A machine-learned model estimated all of the following values to approximate the stated functional; they are not calculations or measurements. Some random noise has been added.

At the ML-r2SCAN level, the work of separation for the Ir(111)/rutile-type RuO2(101) stack with H impurities at 3.1e14 cm⁻² between the layers (remark: not checked against measurements) is 1.7 J/m².
For the work of separation for B-type pentoxide-type Nb2O5(111) covered first with O at an areal density of 2.0 nm^-2 and then with Bi(0001) (remark: not checked against measurements), the ML-r2SCAN value is 0.2 J/m2.
According to ML-r2SCAN, the relaxed work of separation (impurity left on the energetically preferred surface) for Rh(111) on δ-MoN-type MoN(10-11) with C at 0.15 monolayer coverage trapped beneath the film (remark: not checked against measurements) equals 2.70 J/m2.
With the ML-r2SCAN functional, the solute segregation energy (energy with the dopant at its preferred interface site less that with it in the semiconductor) for a single S atom replacing Si placed at the amorphous Ga0.9Al0.1O1.5-on-Si(001) interface (remark: an idealized interface; a learned potential made the glass) works out to -1.7 eV.
Within ML-r2SCAN, the interfacial work of separation for Ir(001) on rutile-type IrO2(101) with S at 0.95 monolayer coverage between them (remark: not checked against measurements) comes to 0.5 J/m².
When a pair of adjacent defects in Ge (Fd-3m) comprising a substitutional Fe atom and La on the Ge sublattice is treated with ML-HSE06, the complex binding energy (sum of the two neutral formation energies minus that of the neutral pair) is 1.76 eV.
For a system consisting of the Au_i defect at the interface of TaRh3 (relaxed from COD 1537859) on SiGe(001) (remark: an idealized interface), the ML-r2SCAN segregation energy (minimum dopant energy over interface sites minus its energy within the semiconductor) is about -1.4 eV.
With ML-r2SCAN+rVV10, the work of separation after relaxation for the TiN(001)/MgTiO3(10-14) (ilmenite structure) interface after the addition of 12.5 Mg atoms per square nanometre (remark: this method failed a lab check: a work of adhesion's change between two substrates) is about 0.9 J/m2.
Here the pair stabilization energy (energy saved by combining two neutral defects into a neutral complex) for the F vacancy directly beside the O interstitial in fluorite CaF2 is given by ML-HSE06 as 6.1 eV.
If ML-HSE06 is used for As substituting for Sb adjacent to the V_Sb defect in GaSb (F-43m) (remark: all defects neutral), the resulting binding energy is 0.0 eV.
